ZnInGaO₄ (space group R3m), lithium incorporated on the zinc sublattice
functional: ML-DD-RSH-CAM
remark: further charges may be stable
(0/−1) defect level above the top of the valence band: 1.86 eV

Ag₂ZnSiTeSe₃ (space group Cm), silver-site vacancy
functional: ML-r²SCAN+rVV10 with HSE06 band edges
remark: further charges may be stable
(0/−1) defect level above the top of the valence band: 0.07 eV

Ni3As6H3NO22 (space group C2/c), interstitial O
functional: ML-r²SCAN with HSE06 band edges
remark: further charges may be stable
(0/−1) defect level above the top of the valence band: 2.44 eV

NaBaHgSb (space group P4/nmm), Na on Sb's site
functional: ML-r²SCAN+rVV10 with HSE06 band edges
remark: further charges may be stable
(0/−1) defect level above the top of the valence band: 0.41 eV

Fe₄CO₄ (space group P1̄), carbon-site vacancy
functional: ML-r²SCAN with HSE06 band edges
remark: further charges may be stable
(0/−1) defect level above the top of the valence band: 1.30 eV

K₂UO₄ (space group I4/mmm), samarium incorporated on the uranium sublattice
functional: ML-DD-RSH-CAM
remark: further charges may be stable; 4f levels left out
(0/−1) defect level above the top of the valence band: 2.71 eV

Ge(SO₃)₂ (space group P2₁/c), chlorine incorporated on the oxygen sublattice
functional: ML-hybrid DFT (HSE06)
remark: further charges may be stable
(0/−1) defect level above the top of the valence band: 4.17 eV

Sr₅Ge₂N₆ (space group C2/c), lithium incorporated on the strontium sublattice
functional: ML-r²SCAN with HSE06 band edges
remark: further charges may be stable
(0/−1) defect level above the top of the valence band: 0.52 eV

SnCO4 (space group Cmmm), B on C's site
functional: ML-r²SCAN with HSE06 band edges
remark: further charges may be stable
(0/−1) defect level above the top of the valence band: 1.51 eV

SeO₂ (space group P4₁2₁2), nitrogen incorporated on the oxygen sublattice
functional: ML-r²SCAN with HSE06 band edges
remark: further charges may be stable
(0/−1) defect level above the top of the valence band: 1.52 eV

Rb₂AgGaAs₂ (space group Ibam), phosphorus incorporated on the arsenic sublattice
functional: ML-hybrid DFT (HSE06)
remark: further charges may be stable
(0/−1) defect level above the top of the valence band: 1.17 eV

Al₄TiO₈ (space group C2/m), tantalum incorporated on the titanium sublattice
functional: ML-hybrid DFT (HSE06)
remark: further charges may be stable
(0/−1) defect level above the top of the valence band: 4.31 eV